Machine-learning estimates, not calculations

* monoclinic HfO2, Na on Hf's site next to Sn on Hf's site: ML-HSE06 (remark: shallow levels aren't counted) thermodynamic charge transition level (-3/-5) from the valence band 5.11 eV